# Values estimated by a neural network (not first-principles results)

| Formula | Functional | Remark | Estimated optical band gap (Tauc) [eV] |
|---|---|---|---|
| amorphous Ge13Sb32Se55 (at.%) | ML-r²SCAN with HSE06's shift | a learned potential made the glass; this method failed a lab check | 1.1 |
| amorphous Zr15Sb35Se50 (at.%) | ML-r²SCAN with HSE06's shift | a learned potential made the glass; this method failed a lab check | 1.1 |
| amorphous (Ta2O5)0.4(PbO)0.519(P2O5)0.081 | ML-r²SCAN with HSE06's shift | a learned potential made the glass; this method failed a lab check | 4.3 |
| amorphous Zr-Hf-O-N (cation ratio Zr:Hf = 61:39, N/(N+O) = 0.24) | ML-r²SCAN with HSE06's shift | a learned potential made the glass; this method failed a lab check | 3.6 |
| amorphous (GeO2)0.765(In2O3)0.235 | ML-r²SCAN with HSE06's shift | a learned potential made the glass; this method failed a lab check | 3.1 |
| amorphous Ti49Ge26As25 (at.%) | ML-r²SCAN with HSE06's shift | a learned potential made the glass; this method failed a lab check | 2.4 |
| amorphous (Ta2O5)0.299(TiO2)0.481(PbO)0.221 | ML-r²SCAN with HSE06's shift | a learned potential made the glass; this method failed a lab check | 4.1 |
| amorphous (HfO2)0.718(MgO)0.256(Al2O3)0.026 | ML-r²SCAN with HSE06's shift | a learned potential made the glass; this method failed a lab check | 5.6 |